Estimates for ideal, clean interfaces

{"formula": "Pm-3m HoTl(100) on P63/mmc WSe2(0001)", "xc": "surrogate r²SCAN+rVV10", "remark": "this method failed a lab check: work of separation", "work of separation [J/m²]": 1.32}